# Predictions of a model fitted to DFT for materials that may not exist

compound	space group	functional	result
orthorhombic AgK2Sb	Cmcm	ML-DFT (r2SCAN)	electronic permittivity by r2SCAN 6.47
orthorhombic Ba2Si3Te2O12	Fdd2	ML-hybrid DFT (HSE06)	electronic permittivity 3.16
rhombohedral ZnCl2 (zinc dichloride)	R-3m	ML-hybrid DFT (HSE06)	electronic permittivity 3.22
SrAgCuSiTe4	I-4	ML-DFT (r2SCAN)	electronic permittivity by r2SCAN 9.3
Na4Al3Si3O12F	C2	ML-hybrid DFT (HSE06)	electronic permittivity 2.16
trigonal Al5GaB6Rh4O24	P-3	ML-DFT (r2SCAN)	electronic permittivity by r2SCAN 4.39
rhombohedral W8AgCa7O32	R-3	ML-HSE06, on the structure from r2SCAN+U	electronic permittivity 3.98
Rb2Sn2Ge2O7	P-3m1	ML-DFT (r2SCAN)	electronic permittivity 3.50
orthorhombic CaAl4O7	Pmn2_1	ML-DFT (r2SCAN)	electronic permittivity 2.62
tetragonal Sr3GeO5	P4/ncc	ML-DFT (r2SCAN)	electronic permittivity by r2SCAN 3.30
cubic Ge20Si3	Pm-3n	ML-DFT (r2SCAN)	electronic permittivity 15.4
orthorhombic FeCsSe2	Immm	ML-DFT (r2SCAN)	electronic permittivity by r2SCAN 5.33
triclinic CsAsO5H4	P-1	ML-hybrid DFT (HSE06)	electronic permittivity 2.34
Na3NiH7	P-42m	ML-DFT (r2SCAN)	electronic permittivity 3.30
BiP3O9	Aea2	ML-hybrid DFT (HSE06)	electronic permittivity 2.85
hexagonal Hg2CaO3	P6_3/mcm	ML-hybrid DFT (HSE06)	electronic permittivity 4.21
LuMnTiO7	Pca21	ML-DFT (r2SCAN)	electronic permittivity by r2SCAN 5.58
CeTh7O16	R-3m	ML-DFT (r2SCAN)	electronic permittivity by r2SCAN 4.91
monoclinic V2B2O5	P2_1/c	ML-hybrid DFT (HSE06)	electronic permittivity 3.51
orthorhombic AlScBaO4	Imma	ML-hybrid DFT (HSE06)	electronic permittivity 3.57
orthorhombic BiSb3As2S9	Pnma	ML-hybrid DFT (HSE06)	electronic permittivity 9.5
RbLaCdTe3	P21	ML-hybrid DFT (HSE06)	electronic permittivity 5.85
monoclinic NbRuO4	C2/c	ML-hybrid DFT (HSE06)	electronic permittivity 7.99
monoclinic Sr3WO6 (tristrontium tungstate)	P2_1/c	ML-hybrid DFT (HSE06)	electronic permittivity 3.73